# Output of a DFT surrogate

With ML-r2SCAN, we obtain for tetragonal Sr$_{3}$CaHf$_{16}$Ag$_{20}$ (space group P4$_{2}$/mnm) a plasma frequency of 2.7 eV.